ML-r²SCAN with HSE06's shift gives a-Lu–Y–Hf–O (13.5 at.% Lu, 12 at.% Y, 12 at.% Hf and 62.4 at.% O) (remark: a learned potential made the glass; this method failed a lab check) a predicted optical band gap (Tauc) of 5.4 eV.
ML-r²SCAN with HSE06's shift predicts that a-GeAsSe (atomic ratio Ge:As:Se = 9:38:53) (remark: a learned potential made the glass; this method failed a lab check) has a predicted optical band gap (Tauc) of 1.5 eV.
ML-r²SCAN with HSE06's shift predicts that a-Ta–Mg–Al–O (18.1 at.% Ta, 9.7 at.% Mg, 6.9 at.% Al and 65.3 at.% O) (remark: a learned potential made the glass; this method failed a lab check) has a predicted optical band gap (Tauc) of 4.9 eV.
ML-r²SCAN with HSE06's shift predicts that amorphous Sr48B43Zr9 oxide (remark: a learned potential made the glass; this method failed a lab check) has a predicted optical band gap (Tauc) of 5.7 eV.
ML-r²SCAN with HSE06's shift gives a-AgSbS (atomic ratio Ag:Sb:S = 5:42:53) (remark: a learned potential made the glass; this method failed a lab check) a predicted optical band gap (Tauc) of 1.4 eV.
ML-r²SCAN with HSE06's shift predicts that amorphous Hf44Si43Fe13 oxide (remark: a learned potential made the glass; this method failed a lab check) has a predicted optical band gap (Tauc) of 5.0 eV.
ML-r²SCAN with HSE06's shift predicts that a-Ba–Si–Hf–O–N (17.5 at.% Ba, 17.1 at.% Si, 6.1 at.% Hf, 50.5 at.% O and 8.9 at.% N) (remark: a learned potential made the glass; this method failed a lab check) has a predicted optical band gap (Tauc) of 4.6 eV.
ML-r²SCAN with HSE06's shift predicts that a-Bi–Sr–P–Si–O (23.1 at.% Bi, 11.7 at.% Sr, 3.6 at.% P, 2 at.% Si and 59.5 at.% O) (remark: a learned potential made the glass; this method failed a lab check) has a predicted optical band gap (Tauc) of 3.4 eV.
ML-r²SCAN with HSE06's shift predicts that a-Zr–Sr–O (20 at.% Zr, 20 at.% Sr and 60 at.% O) (remark: a learned potential made the glass; this method failed a lab check) has a predicted optical band gap (Tauc) of 5.2 eV.
ML-r²SCAN with HSE06's shift predicts that a-Si–Ca–O–N (24.6 at.% Si, 17.8 at.% Ca, 39.2 at.% O and 18.5 at.% N) (remark: a learned potential made the glass; this method failed a lab check) has a predicted optical band gap (Tauc) of 5.2 eV.
ML-r²SCAN with HSE06's shift predicts that a-GeSbTeSe (atomic ratio Ge:Sb:Te:Se = 12:18:8:62) (remark: a learned potential made the glass; this method failed a lab check) has a predicted optical band gap (Tauc) of 1.4 eV.
ML-r²SCAN with HSE06's shift gives a-Al–Hf–Mg–Si–O–N (25.6 at.% Al, 9.4 at.% Hf, 5.1 at.% Mg, 2.6 at.% Si, 37.3 at.% O and 20.1 at.% N) (remark: a learned potential made the glass; this method failed a lab check) a predicted optical band gap (Tauc) of 4.3 eV.
ML-r²SCAN with HSE06's shift predicts that amorphous Y35Pt26Mg25Sc14 oxide (remark: a learned potential made the glass; this method failed a lab check) has a predicted optical band gap (Tauc) of 4.3 eV.
ML-r²SCAN with HSE06's shift predicts that amorphous TiLuAs alloy (atomic ratio Ti:Lu:As = 56:4:40) (remark: a learned potential made the glass; this method failed a lab check) has a predicted optical band gap (Tauc) of 2.8 eV.
ML-r²SCAN with HSE06's shift predicts that amorphous Sr70Si30 oxide (remark: a learned potential made the glass; this method failed a lab check) has a predicted optical band gap (Tauc) of 5.0 eV.
ML-r²SCAN with HSE06's shift predicts that a-Zn–Ta–O–N (46.9 at.% Zn, 7 at.% Ta, 9.2 at.% O and 36.8 at.% N) (remark: a learned potential made the glass; this method failed a lab check) has a predicted optical band gap (Tauc) of 2.2 eV.
ML-r²SCAN with HSE06's shift predicts that a-Si–Ta–O (26.9 at.% Si, 5.5 at.% Ta and 67.6 at.% O) (remark: a learned potential made the glass; this method failed a lab check) has a predicted optical band gap (Tauc) of 5.6 eV.
ML-r²SCAN with HSE06's shift predicts that a-B–Nb–Si–O (23 at.% B, 7.2 at.% Nb, 5.8 at.% Si and 64 at.% O) (remark: a learned potential made the glass; this method failed a lab check) has a predicted optical band gap (Tauc) of 4.8 eV.
ML-r²SCAN with HSE06's shift predicts that a-GaGeSiSe (atomic ratio Ga:Ge:Si:Se = 11:12:5:72) (remark: a learned potential made the glass; this method failed a lab check) has a predicted optical band gap (Tauc) of 1.6 eV.
ML-r²SCAN with HSE06's shift gives a-Hf–Te–O (27 at.% Hf, 6.3 at.% Te and 66.7 at.% O) (remark: a learned potential made the glass; this method failed a lab check) a predicted optical band gap (Tauc) of 4.3 eV.
ML-r²SCAN with HSE06's shift gives amorphous Hf59Zr25La16 oxide (remark: a learned potential made the glass; this method failed a lab check) a predicted optical band gap (Tauc) of 5.3 eV.
ML-r²SCAN with HSE06's shift predicts that a-ZrBaTe (atomic ratio Zr:Ba:Te = 5:2:93) (remark: a learned potential made the glass; this method failed a lab check) has a predicted optical band gap (Tauc) of 0.5 eV.
ML-r²SCAN with HSE06's shift predicts that amorphous P39Se58Ga3 (remark: a learned potential made the glass; this method failed a lab check) has a predicted optical band gap (Tauc) of 1.7 eV.
ML-r²SCAN with HSE06's shift gives amorphous Te90Ge10 oxide (remark: a learned potential made the glass; this method failed a lab check) a predicted optical band gap (Tauc) of 3.6 eV.
ML-r²SCAN with HSE06's shift predicts that amorphous Ge47Al35Ta18 oxide (remark: a learned potential made the glass; this method failed a lab check) has a predicted optical band gap (Tauc) of 5.0 eV.
ML-r²SCAN with HSE06's shift gives a-Si–Nb–O–N (32.3 at.% Si, 1.3 at.% Nb, 63 at.% O and 3.3 at.% N) (remark: a learned potential made the glass; this method failed a lab check) a predicted optical band gap (Tauc) of 5.0 eV.
ML-r²SCAN with HSE06's shift gives a-MgTeSe (atomic ratio Mg:Te:Se = 12:25:63) (remark: a learned potential made the glass; this method failed a lab check) a predicted optical band gap (Tauc) of 1.0 eV.
ML-r²SCAN with HSE06's shift gives amorphous Si63C22Li10P5 oxide (remark: a learned potential made the glass; this method failed a lab check) a predicted optical band gap (Tauc) of 7.2 eV.
ML-r²SCAN with HSE06's shift predicts that amorphous Al42Hf26Y24Ti8 oxide (remark: a learned potential made the glass; this method failed a lab check) has a predicted optical band gap (Tauc) of 4.5 eV.
ML-r²SCAN with HSE06's shift predicts that a-AsSbTeS (atomic ratio As:Sb:Te:S = 4:18:37:41) (remark: a learned potential made the glass; this method failed a lab check) has a predicted optical band gap (Tauc) of 0.8 eV.
ML-r²SCAN with HSE06's shift gives a-AlSbTeSe (atomic ratio Al:Sb:Te:Se = 17:20:32:31) (remark: a learned potential made the glass; this method failed a lab check) a predicted optical band gap (Tauc) of 1.2 eV.
ML-r²SCAN with HSE06's shift gives a-Si–Ti–Y–O (26.7 at.% Si, 4.4 at.% Ti, 2.7 at.% Y and 66.2 at.% O) (remark: a learned potential made the glass; this method failed a lab check) a predicted optical band gap (Tauc) of 4.8 eV.